Q: What does ML-r2SCAN meta-GGA give for LiAgCaI4 (space group Imma)?
A: The r2SCAN gap without the coupling is 3.46 eV.

Q: What does ML-r2SCAN meta-GGA give for CaZr2 (space group Cmcm)?
A: The rms Fermi velocity is 2.90 ×10⁵ m/s.